Machine-learning estimates, not calculations

formula & theory & work of separation per unit area [J/m^2] \\
\hline
cubic Si(110) on tetragonal CuBSe2(101) & ML-predicted r2SCAN+rVV10 & 1.8 \\
tetragonal GeO2(110) on trigonal SrGeTeO6(0001) & ML-predicted r2SCAN+rVV10 & 0.6 \\